Machine-learning estimates, not calculations

According to ML-HSE06, a pair made of Sn replacing C and Zn replacing Si in 4H-SiC has a binding energy Eb (Fermi energy at the valence band edge, isolated defects minus complex) of 2.4 eV.
According to surrogate HSE06, a pair made of Al replacing Hf and Be replacing Hf in monoclinic HfO2 (remark: shallow levels aren't counted) has a (3-/-) CTL above the VBM of 1.99 eV.
According to ML-estimated HSE06, a pair made of B replacing Al and Fe replacing Al in α-Al2O3 (remark: shallow levels aren't counted) has a (2+/3+) CTL above the VBM of 0.15 eV.
At the estimated HSE06 level, a pair made of As replacing In and As replacing In in cubic InP [No. 216] shows a binding energy Eb ((As_In–As_In)⁺ formed from As_In⁰ + As_In⁺, isolated defects minus complex) of 0.36 eV.